Rough figures, taken from calculations and perturbed at random.

Based on approximate HSE06, the partition energy (inside In0.25Ga0.75N less inside GaN) for cadmium substituted for gallium or indium at the interface between In$_{0.25}$Ga$_{0.75}$N and the GaN(0001) substrate (at a coverage of 2.85 × 10¹⁴ atoms cm⁻²) (remark: a nearly equal site gives another shift) is estimated at -0.20 eV.
Within approximate r2SCAN (VASP, relaxed), the segregation energy from the bulk for In_Si at the a-Ti$_{0.50}$Si$_{0.50}$/Si contact (plane 3, site 2, 4 Si neighbours, sample 26) comes to -1.14 eV.
Going by approximate HSE06, the binding energy (positive if they attract) (Fermi level at the host's own trapped hole's level) for La on Ca's site next to Na on Ca's site in CaF2 (Fm-3m) should be 0.2 eV.
The approximate r2SCAN result for the activation energy of diffusion of Co migration by the vacancy mechanism in Ag (Fm-3m, fcc, on Ag's site, paired with a vacancy of Ag) is 1.30 eV.
The short answer is that the approximate HSE06 binding energy (positive if they attract) (between neutral defects) for Si on Ga's site next to Si on Ga's site in β-Ga2O3 (C2/m) is 0.2 eV.
The entry for germanium substituted for gallium or indium at the interface between In$_{0.5}$Ga$_{0.5}$As and the InP(001) substrate (at a coverage of 1.43 × 10¹⁴ atoms cm⁻²) records the approximate r2SCAN segregation energy (from the interior of InP) as -0.15 eV.
Result for a WSeS/GaSe van der Waals heterostructure (remark: this method failed a lab check: barrier for holes), approximate r2SCAN+rVV10 with HSE06 band edges level, hole barrier from the lower sheet into the upper: about -0.46 eV.
We consider In0.0625Al0.9375As0.6875P0.3125/Ge on Ge(110) (remark: this method failed a lab check: barrier for electrons), for which the approximate HSE06+SOC electron barrier from the first layer into the second is 0.01 eV.
